ML estimates (not first-principles results)

With ML-r²SCAN, we obtain for YAuZnGa2 [I-4m2] a plasma frequency of 5.86 eV. With ML-r²SCAN, we obtain for LaHfCuAs3 [P2_1/m] a plasma frequency of 2.57 eV. Calculations on MgORhPt [F-43m] with ML-r²SCAN yield a plasma frequency of 5.22 eV. With ML-r²SCAN, we obtain for Sr2CaRh2 [Immm] a plasma frequency of 3.30 eV. With ML-r²SCAN, we obtain for Ce10V3Te30Pd2 [R3m] a plasma frequency of 1.32 eV. With ML-r²SCAN, we obtain for Ba3Rh4Zn4 [I-43m] a plasma frequency of 1.89 eV. Calculations on Zr5Co4Zn [Ia-3] with ML-r²SCAN yield a plasma frequency of 2.69 eV. Calculations on GdMg2Ge2 [I4/mmm] with ML-r²SCAN yield a plasma frequency of 4.00 eV. Calculations on Ga2TiO2 [P2/m] with ML-r²SCAN yield a plasma frequency of 4.83 eV. With ML-r²SCAN, we obtain for Yb2Zr2TeO5 [Cmce] a plasma frequency of 0.66 eV. With ML-r²SCAN, we obtain for Mo3GaC2 [R-3m] a plasma frequency of 4.67 eV. Calculations on Tm2Ni2In [Cmmm] with ML-r²SCAN yield a plasma frequency of 4.58 eV. Calculations on LaGaAl2Si [I4mm] with ML-r²SCAN yield a plasma frequency of 4.52 eV. With ML-r²SCAN, we obtain for Ba3InGaGe2 [Imm2] a plasma frequency of 2.07 eV. Calculations on SrCrRuP2 [P4mm] with ML-r²SCAN yield a plasma frequency of 2.95 eV. Calculations on W3NiB3 [Cmcm] with ML-r²SCAN yield a plasma frequency of 3.97 eV. Calculations on HfTiMn2B6 [Cmcm] with ML-r²SCAN yield a plasma frequency of 2.83 eV. With ML-r²SCAN, we obtain for Zr4Zn4Cu [P3m1] a plasma frequency of 2.32 eV. With ML-r²SCAN, we obtain for La2Ru2C3 [C2/m] a plasma frequency of 2.84 eV. With ML-r²SCAN, we obtain for Mg4Zr6Al3Co3PdPt [Cmcm] a plasma frequency of 2.14 eV. Calculations on Lu2Ni2Ga [Immm] with ML-r²SCAN yield a plasma frequency of 4.23 eV. Calculations on Y2PdAg3 [Pmm2] with ML-r²SCAN yield a plasma frequency of 4.68 eV. Calculations on Mg2RhIn [P4/mmm] with ML-r²SCAN yield a plasma frequency of 6.41 eV. With ML-r²SCAN, we obtain for Mg4PdGa [I422] a plasma frequency of 5.86 eV. Calculations on MnFe2Pd [P4/mmm] with ML-r²SCAN yield a plasma frequency of 4.65 eV. With ML-r²SCAN, we obtain for HfZnAs [Pnma] a plasma frequency of 3.61 eV. Calculations on Zn3InN [C2/m] with ML-r²SCAN yield a plasma frequency of 4.73 eV. With ML-r²SCAN, we obtain for Zr3SbO [Cmcm] a plasma frequency of 3.17 eV. With ML-r²SCAN, we obtain for NaTlRh10 [Cmmm] a plasma frequency of 4.83 eV. With ML-r²SCAN, we obtain for CoPd2Zn3 [P4/mmm] a plasma frequency of 4.84 eV. With ML-r²SCAN, we obtain for Gd2ScIn6Cu4Pd8 [P1] a plasma frequency of 3.68 eV. Calculations on Sc2YZn8 [I-4] with ML-r²SCAN yield a plasma frequency of 3.34 eV.